formula, space group, method, electron effective mass along c [m₀]
Fe2PdF6, P42/mnm, ML-r2SCAN+U, 6
BiK2O3, Pnn2, ML-r2SCAN, 1.6
H10O8S, P-421c, ML-r2SCAN+rVV10, 0.6
Cs2NaTi3F12, R-3m, ML-r2SCAN+U, 22
GaSm2Sr2BS6, P-1, ML-r2SCAN, 0.7
CuAs4S3Cl, Cmce, ML-r2SCAN+rVV10, 0.9
TaK3CsB2F15, R-3m, ML-r2SCAN, 30
Fr3Mg2SnCl9, P-3m1, ML-r2SCAN+rVV10, 1.0
NbAcO4, I41/a, ML-r2SCAN, 10
SbSF, Pnma, ML-r2SCAN+rVV10, 1.1
MgTl2F4, I4/mmm, ML-r2SCAN+U, 1.6
NaAc4AuO8, Cmmm, ML-r2SCAN, 0.9
IrPrH6, R-3m, ML-r2SCAN, 0.6
Ba5Er8Cd4O21, I4/m, ML-r2SCAN, 0.6
Rb2Cd2S3O12, P212121, ML-r2SCAN, 0.6
Ta4CrGa2Fe3O20, Cmmm, ML-r2SCAN+U, 5
RaLa2Mn2V4S13, I4/mcm, ML-r2SCAN, 3
NpCeNa2Cl8, P-1, ML-r2SCAN+U+rVV10, 19
PuMnSrO6, P-31c, ML-r2SCAN, 35
K3ZnPO3Br4, Pnma, ML-r2SCAN, 0.5
BeLa12Sr2Si6Po3O39, P312, ML-r2SCAN, 2.2
Rh2Rb2KI9, P21, ML-r2SCAN, 1.3
Bi2Sr3Se6, R-3m, ML-r2SCAN+rVV10, 1.6
Na2GeMo3O12, C2/c, ML-r2SCAN, 4